Within ML-r²SCAN+rVV10, KCaSb [P6$_{3}$mc] (T = 300 K) is found to have a κ$_{lat}$ without phonon-isotope scattering of 1.75 W/(m K).
LiPr(SO$_{4}$)$_{2}$ [P$\bar{1}$] (T = 300 K) was studied in ML-r2SCAN, where its κ$_{lat}$ without phonon-isotope scattering equals 1.86 W/(m K).